Properties predicted by machine learning for possibly hypothetical materials

| compound | symmetry | case | method | remark | result |
|---|---|---|---|---|---|
| K9Ce2Zn3BiS12 | No. 12 | - | ML-r²SCAN+rVV10 | - | estimated band gap 0.9 eV |
| Bi7Ga16AsS32 | No. 79 | - | ML-DFT (r2SCAN) | - | formation enthalpy -0.7 eV/atom |
| SrCu4Si2 | I4/mcm | - | ML-DFT (r2SCAN) | - | formation enthalpy -0.2 eV/atom |
| amorphous Si53Hf32N15 oxide | - | - | ML-r²SCAN+rVV10 | a learned potential made the glass | formation energy relative to the pure elements -3.1 eV/atom |
| C12H10ClN3O4 | No. 2 | - | ML-r²SCAN+rVV10 | - | effective mass of holes 9 m0 |
| AgMoPO4F2 | No. 82 | - | ML-r²SCAN+rVV10 | without LO-TO splitting | ω_max(Γ) 1098 cm^-1 |
| In10RhS10 | Pbam | (041) surface | ML-r²SCAN+rVV10 | - | E_vac − EF 4.7 eV |
| AuAl15Te8P8 | No. 6 | - | ML-r²SCAN+rVV10 | - | bulk modulus K 60 GPa |
| CaMgIr2Si | P4/nmm | - | ML-DFT (r2SCAN) | - | formation enthalpy -0.8 eV/atom |
| amorphous Si48B23Cu19P10 oxide | - | - | ML-r²SCAN+rVV10 | a learned potential made the glass | mass density 2.5 g/cm³ |
| ScSb(100)/Mn5Ge3(10-10) stack, coincidence cell 2 | - | - | ML-r²SCAN+rVV10 | this method failed a lab check | interface separation energy 1.5 J m-2 |
| In0.0625Al0.6875Ga0.25As/ZnSe heterostructure, strained to GaAs (001) | - | - | ML-HSE06 with spin–orbit coupling | this method failed a lab check | band offset VBM(first layer) − VBM(second layer) 0.6 eV |
| PbAs4O12 | R-3 | - | ML-DFT (r2SCAN) | - | effective mass of holes 10 m0 |
| Hf3Si2/AlGaN2(000-1) interface | - | - | ML-DFT (r2SCAN) | - | interfacial energy σ 0.1 J m-2 |
| Tm2PdAs | No. 11 | - | ML-DFT (r2SCAN) | - | plasma frequency 3.2 eV |
| NiPd2AlSi2 | No. 62 | - | ML-DFT (r2SCAN) | - | bulk modulus K 164 GPa |